Machine-learning estimates, not calculations

When Mn in place of one Ga atom next to Ta substituting for Ga in wurtzite GaN is calculated with ML-estimated HSE06, the binding energy (positive if they attract) (Mn_Ga(0) + Ta_Ga(+2) → Mn_Ga–Ta_Ga(+2)) is 0.32 eV. When K replacing a Sn atom beside substitutional Cu on the Sn sublattice in alpha-SnO (P4/nmm) is calculated with ML-predicted HSE06, the binding energy with pair and constituents neutral is 0.78 eV. When an O atom occupying a Zr site beside F replacing an O atom in monoclinic ZrO2 is calculated with surrogate HSE06, the binding energy of the -4 complex is 1.8 eV. We ran surrogate HSE06 on a tin atom occupying an indium site beside arsenic in place of one indium atom in InGaZnO4 (P2/m) (an ordered alloy) and found that its reaction energy gain for As_In(0) + Sn_In(+1) → As_In–Sn_In(+1) is 0.04 eV. When the Fe_Sc-K_i complex in bixbyite Sc2O3 is calculated with ML-estimated HSE06, the complex binding energy, Fe_Sc(+2) + K_i(+1) → Fe_Sc–K_i(+3) is -0.23 eV. When a single Li atom replacing Si with the Mo-on-Si substitution as its nearest neighbour in orthorhombic Si2N2O is calculated with estimated HSE06, the equilibrium binding energy at mid-gap is 1.55 eV. We ran ML-predicted HSE on F on P's site next to interstitial vanadium (V, which isn't a vacancy) in zinc-blende InP (F-43m) and found that its pairing energy (energy released on pairing) for F_{P} (q = +2) + vanadium_{i} (q = +1) ⇌ (F_{P}–vanadium_{i}) (q = +3) is 0.1 eV. When a single Be atom replacing Hf next to the N_O substitutional defect in polar orthorhombic HfO2 (Pca21) is calculated with estimated HSE06, the binding energy (positive if they attract) (between neutral defects) is 3.08 eV. We ran surrogate HSE06 on a nearest-neighbor pair of an In atom occupying an Y site and Cl replacing an O atom in bixbyite Y2O3 and found that its binding energy for E_F pinned at mid-gap is 0.69 eV. When the C_i-Ni_i complex in silicon is calculated with ML-predicted HSE06, the energy lowering upon pairing, C_i(-1) + Ni_i(0) → C_i–Ni_i(-1) is 0.92 eV. When B on Si's site next to Nb on Si's site in α-quartz SiO2 is calculated with ML-HSE06, the binding energy (Fermi level at mid-gap) is 1.52 eV. We ran ML-estimated HSE06 on a nearest-neighbor pair of an extra, interstitial germanium atom and copper at a germanium site in alpha-quartz GeO2 and found that its complex binding energy, Cu_Ge(-2) + Ge_i(+2) → Cu_Ge–Ge_i(0) is 4.73 eV.